README: all listed values are machine-learned estimates of what the stated method would give and should not be cited as calculations or measurements. Some random noise has been added.

Q: What is the ML-r2SCAN+rVV10 work of separation for a film of TiN(001) on rock salt-type NaCl(001) with 0.39 ML of S at the interface (remark: this method failed a lab check: a work of adhesion's change between two substrates)? A: 0.4 J/m2.
For reference, the ML-HSE06 sequential binding energy (energy with which the preformed neutral cluster holds one further neutral interstitial) for Si (Fd-3m) containing the Co interstitial attached to a vacancy with four Al on neighbouring lattice sites is about 2.2 eV.
At the ML-r2SCAN level, the segregation energy (minimum dopant energy over interface sites minus its energy within the semiconductor) for the Nb_i defect at the plane of contact between Hf3Si2 and Ge(111) (remark: an idealized interface) is -3.7 eV.
As for a layer of Ru(0001) on a substrate of SnO2(110) (rutile structure) with 9.3 atoms/nm² of C sandwiched between them (remark: this method failed a lab check: a work of adhesion's change between two substrates), the relaxed interfacial work of separation with ML-r2SCAN+rVV10 comes out at 2.4 J/m².
